Compound & Theory & Remark & Result \\
\hline
nitrogen in hexagonal close-packed cobalt at 900 K & ML-DFT (r2SCAN) & - & Gibbs energy of GB segregation -0.48 eV \\
ZrTeSe bilayer & ML-r2SCAN+rVV10 & this method failed a lab check & work of separation 0.295 J/m² \\